| Compound | Symmetry | Case | Theory | Remark | Result |
|---|---|---|---|---|---|
| BeSe | #216 | temperature: 300 | ML-r2SCAN | - | average lattice thermal conductivity κL at 300 K without isotope scattering (Boltzmann transport equation, r2SCAN) 168 W/(m K) |
| CaCo₂(P₂O₇)₂ | #1 | (021) surface plane, from the bulk band edges | ML-r²SCAN+U | - | ionisation energy 8.44 eV |
| TlGa5(OH)6F12 | P-1 | - | ML-r2SCAN | - | predicted band gap Eg 3.12 eV |
| Sr₃Ga₃P₅ | #167 | Gaᵢ center | ML-r²SCAN+rVV10 with HSE06 band edges | further charges may be stable | transition level ε(0/+1) measured from the VBM 1.40 eV |
| Sc₂CF₂ | #164 | N_C center, at the chemical potential limit most favorable to the defect | ML-r²SCAN+rVV10 with HSE06 band edges | further charges may be stable | formation energy with the Fermi level at midgap -0.59 eV |
| LaCu₂Na₂O₄Te₂ | #12 | - | ML-r2SCAN | - | predicted band gap Eg 0.00 eV |
| Al4SnO7 | Pmn21 | (210) surface | ML-r2SCAN | - | ionisation energy 6.72 eV |
| BeSnAs₂ | #33 | - | ML-r2SCAN | without LO-TO splitting | maximum zone-center phonon frequency (no LO-TO splitting) 528 1/cm |
| K₂InVF₈ | #65 | - | ML-HSE06 | - | predicted band gap Eg 3.73 eV |
| SiTe₈Pd₂ | #176 | (0001) surface plane | ML-r2SCAN | - | H₂O adsorption energy using the regularized-restored SCAN (r²SCAN) functional -0.31 eV |
| Ca₆InB₃N₈ | #58 | neutral V_N center, at the N-rich extreme | ML-r2SCAN | - | defect formation energy 2.79 eV |
| Y2TeSe2 | Immm | - | ML-r2SCAN | - | hole eff. mass 0.53 m0 |
| InAsP (P content 6.25%)/In₀.₁₂₅Al₀.₃₁₂₅Ga₀.₅₆₂₅As₀.₁₈₇₅Sb₀.₈₁₂₅ heterojunction, strained to GaAs₀.₆₂₅Sb₀.₃₇₅ (110) | - | - | ML-HSE06 with spin–orbit coupling | this method failed a lab check | ΔEc (In₀.₁₂₅Al₀.₃₁₂₅Ga₀.₅₆₂₅As₀.₁₈₇₅Sb₀.₈₁₂₅ relative to InAs₀.₉₃₇₅P₀.₀₆₂₅) 0.77 eV |
| Fm-3m Al(111) on Pbcm CaNb2O4(010) | - | - | ML-r²SCAN+rVV10 | this method failed a lab check | work of separation 0.89 J/m² |
| LuAl₁₀Cu₂Pd₅ | #26 | - | ML-r2SCAN | - | predicted band gap Eg 0.00 eV |
| BaCdLa₂O₂F₆ | #51 | - | ML-HSE06 | - | predicted band gap Eg 4.82 eV |
| Pt | - | As in dilute solid solution | ML-r2SCAN | - | solution energy E_sol (elemental solute reference) 0.24 eV |
| non-crystalline Sn₀.₄₂Hf₀.₂₆In₀.₁₉Mg₀.₁₃Ox | - | - | ML-r²SCAN+rVV10 | a learned potential made the glass | Young's modulus E 129 GPa |
| CuCrAs₂S₆ | #5 | - | ML-r²SCAN+rVV10 | - | incompressibility 33.2 GPa |
| YAu/In₂AsP(001) | - | - | ML-r²SCAN with HSE06 band edges | this method failed a lab check | electron Schottky barrier -0.35 eV |
| NbNi on top of ZrO₂ | - | - | ML-r2SCAN | a learned potential made the glass; this method failed a lab check | WF_eff 4.00 eV |
| In₀.₆₈₇₅Ga₀.₃₁₂₅As₀.₅₆₂₅P₀.₄₃₇₅/GaAsP (P content 12.5%) heterojunction, strained to GaAs (001) | - | - | ML-HSE06 with spin–orbit coupling | this method failed a lab check | ΔEc (GaAs₀.₈₇₅P₀.₁₂₅ relative to In₀.₆₈₇₅Ga₀.₃₁₂₅As₀.₅₆₂₅P₀.₄₃₇₅) 0.36 eV |
| ScSb/ZnSe(001) | - | - | ML-r2SCAN | - | interface energy per unit area -0.36 J/m² |
| CdSe | #216 | (111) surface plane | an ML model of the study of adsorption in HSE06+D4 (starting from r²SCAN's structures) | - | energy of adsorption of CO from the D4-corrected HSE06 hybrid functional -0.25 eV |
| K2LiPO4 | P212121 | - | ML-PBEsol | - | E_f -2.31 eV/atom |
| AgScIn₇Al₇O₂₄ | #156 | V_Al center, at the chemical potential limit most favorable to the defect | ML-r²SCAN with HSE06 band edges | further charges may be stable | formation energy with the Fermi level at midgap 4.54 eV |
| C₇H₁₂Ag₃N₃O₆S | #2 | - | ML-r2SCAN | - | high-frequency relative permittivity 3.11 |
| ZrSn₂C₆O₁₅ | #35 | (010) surface plane | an ML model of the study of adsorption in HSE06+D4 (starting from r²SCAN's structures) | - | energy change on hydrogen adsorption using the HSE06 hybrid functional with Grimme's D4 dispersion 0.63 eV |
| La₁₃H₉FAs₂O₄ | #4 | - | ML-r²SCAN+rVV10 | - | predicted band gap Eg 0.00 eV |
| BaSnO₃/SrHfO₃ heterojunction, strained to KTaO₃ (001) | - | - | an ML model of a dielectric-dependent hybrid with spin–orbit coupling | this method failed a lab check | ΔEc (SrHfO₃ relative to BaSnO₃) 2.92 eV |
| ordered Ga₀.₈₇₅Al₀.₁₂₅As | #216 | O_As center | ML-HSE06 | further charges may be stable | transition level ε(-1/0) measured from the VBM 0.98 eV |
| ScTi₅Ru₆ | #71 | - | ML-r2SCAN | - | G 111 GPa |